Estimates, from a fitted model

compound | ML-estimated band gap [eV]
Sr4Ga2Se5O2 (P4/mbm) | 2.72
Ba0.1738Mg0.0462Fe4.7Si3O12 | 1.57
K2BaAs2S6 | 2.59
KRb2PdF5 | 3.25
Rb0.3Cs2.7Y2Br9 | 5.11
BSbS4 | 2.38
Mn2Os2O7 | 0.62
LiZnAuO3 | 2.26